A fitted model's guesses (not simulated directly)

| Crystal | Method | Remark | Interfacial cleavage energy [J/m^2] |
|---|---|---|---|
| film of Re(0001) on TiSi(110) | ML-r2SCAN+rVV10 | this method failed a lab check | 4.0 |
| film of Pd(111) on Y-terminated YB2(11−21) | ML-r2SCAN+rVV10 | this method failed a lab check | 3.7 |
| Ag(001) on Si-ended La2SiO5(010) (X1 oxyorthosilicate structure) | ML-r2SCAN+rVV10 | this method failed a lab check | 0.7 |
| film of Ni(001) on B-terminated ScB2(11−21) | ML-r2SCAN+rVV10 | this method failed a lab check | 4.9 |
| Au(111) on NbO(110) (niobium monoxide structure) | ML-r2SCAN+rVV10 | this method failed a lab check | 2.6 |
| film of TiN(001) on WO3(010) | ML-r2SCAN+rVV10 | this method failed a lab check | 1.3 |
| film of AgMg(110) on Li2O(111) | ML-r2SCAN+rVV10 | this method failed a lab check | 0.4 |
| Zr(0001) on Sn-ended Ti2SnC(0001) (211 MAX structure) | ML-r2SCAN+rVV10 | this method failed a lab check | 3.4 |
| film of Ru(0001) on RuB2(110) | ML-r2SCAN+rVV10 | this method failed a lab check | 4.8 |
| Zr(0001) on Mo2N(001) (anti-anatase structure) | ML-r2SCAN+rVV10 | this method failed a lab check | 4.2 |
| film of Ru(0001) on W2C(111) | ML-r2SCAN+rVV10 | this method failed a lab check | 4.4 |
| film of Ni(001) on BaO-terminated BaTiO3(001) | ML-r2SCAN+rVV10 | this method failed a lab check | 0.9 |